Estimates for ideal, clean interfaces

Crystal; Theory; Remark; Work of separation [J/m²]
ZrB2 (0001)/WSe2 (0001) stack; ML-predicted r2SCAN+rVV10; this method failed a lab check: work of separation; 2.06
ScAl3 (100)/Au (111) stack; ML-predicted r2SCAN+rVV10; -; 2.99